# Properties predicted by machine learning for real and hypothetical materials (not simulated directly)

chrysoberyl (Al2BeO4), (1 0 0) surface
functional: ML-r²SCAN+U
E_vac − E_VBM: 6.03 eV

La3CBr5 (space group C2/c), (3 3 1) surface
functional: ML-r²SCAN+rVV10
E_vac − E_VBM: 5.05 eV

RaHgAsI (space group Pmma), (0 0 1) surface
functional: ML-r²SCAN+rVV10
E_vac − E_VBM: 4.62 eV

MgTe (space group P63mc), (11-20) surface
functional: ML-r²SCAN
E_vac − E_VBM: 6.17 eV

Rb2BaNa2U3O12 (space group P21), (10-1) surface
functional: ML-r²SCAN
E_vac − E_VBM: 4.68 eV

TmHBrF (space group R-3m), (0001) surface
functional: ML-r²SCAN
remark: 4f levels left out
E_vac − E_VBM: 7.21 eV

CaLaAuAs2 (space group P63mc), (11-20) surface
functional: ML-r²SCAN
E_vac − E_VBM: 3.86 eV

CdBe4Se5 (space group P21/m), (1 0 0) surface
functional: ML-r²SCAN+rVV10
E_vac − E_VBM: 6.07 eV

SnHfO4 (space group P2/c), (0 1 1) surface
functional: ML-r²SCAN
E_vac − E_VBM: 6.94 eV

RuGa3O6 (space group R-3c), (21-31) surface
functional: ML-r²SCAN
E_vac − E_VBM: 5.16 eV

CuHo3SiS7 (space group P63), (20-21) surface
functional: ML-r²SCAN
remark: 4f levels left out
E_vac − E_VBM: 5.50 eV

LiCsGeTeO6 (space group P-31c), (0001) surface
functional: ML-r²SCAN
E_vac − E_VBM: 4.54 eV

Sb4Te3Se3 (space group Pmc21), (1 1 0) surface
functional: ML-r²SCAN+rVV10
E_vac − E_VBM: 5.23 eV

Li8Hf3Al2B2N4O9 (space group Fmm2), (001) surface
functional: ML-r²SCAN
E_vac − E_VBM: 2.68 eV

AgPI3 (space group P21/c), (0 0 1) surface
functional: ML-r²SCAN+rVV10
E_vac − E_VBM: 5.97 eV

Cu2WO6 (space group P-1), (-112) surface
functional: ML-r²SCAN
E_vac − E_VBM: 7.46 eV